These calculated values have been blurred a little, so none is exact.

The approximate HSE06 data give the binding energy of the complex (isolated defects minus complex) for Fermi energy at the conduction band edge for a defect pair of the Si vacancy and a substitutional P impurity at the Ge site in zinc-blende SiGe (F-43m, ordered alloy phase) as 1.59 eV.
Density functional theory with approximate HSE06 puts the binding energy of the complex (isolated defects minus complex) for neutral defects for a defect pair of an interstitial H atom and a substitutional Ti impurity at the Al site in wurtzite AlN at 2.41 eV.
Approximate HSE06 + SOC predicts the valence band lineup (Al0.1875Ga0.8125As0.125Sb0.875 measured from GaSb) for the Al0.1875Ga0.8125As0.125Sb0.875–GaSb heterointerface, coherently strained to (001)-oriented InAs to be about -0.3 eV.
With exchange and correlation described by approximate r²SCAN, the Q (diffusion) for Ni migration by the vacancy mechanism in Ag (Fm-3m, fcc, on Ag's site, paired with a vacancy of Ag) is about 1.5 eV.
The approximate HSE06 + SOC functional places the conduction band lineup (AlAs0.875P0.125 measured from GaAs0.3125P0.6875) for GaAs0.3125P0.6875/AlAs0.875P0.125 on In0.375Ga0.625P(001) at -0.3 eV.
For the Ge–Si0.125Ge0.875 heterointerface, coherently strained to (001)-oriented Si0.25Ge0.75, approximate HSE06 + SOC gives the valence band lineup (Ge measured from Si0.125Ge0.875) as about 0.10 eV.
The approximate r2SCAN+rVV10 value of the work per unit area to separate the interface into two free surfaces for NiTiO3(0001) with a SiO2(101) (I-42d) overlayer is 1.93 J/m².
Using approximate HSE06, we find that the segregation energy from bulk In0.25Ga0.75N for magnesium substituted for gallium or indium at the interface between In0.25Ga0.75N and the GaN(0001) substrate (2.85 × 10¹⁴ atoms per square centimeter) is -0.08 eV.
The unrelaxed work of separation W_sep for 1L PdSe2 on a NiTe2 electrode, according to approximate r2SCAN+rVV10, is 0.2 J/m².
Applied to Be on Ga's site next to interstitial H in CuAu-I ordered InGaAs2 (P-4m2, an ordered alloy), approximate HSE06 gives the binding energy of the complex (isolated defects minus complex) for neutral defects as 1.49 eV.
Next is a defect pair of substitutional Sn and substitutional P in diamond-cubic Ge (Fd-3m), where approximate HSE06 puts the binding energy of the complex (isolated defects minus complex) for neutral defects at about 0.20 eV.
Turning to a defect pair of an interstitial O atom and substitutional Se in diamond cubic Si, the approximate HSE06 binding energy of the complex (isolated defects minus complex) for (Se_Si–O_i)^× formed from Se_Si^× + O_i^× amounts to about 0.49 eV.
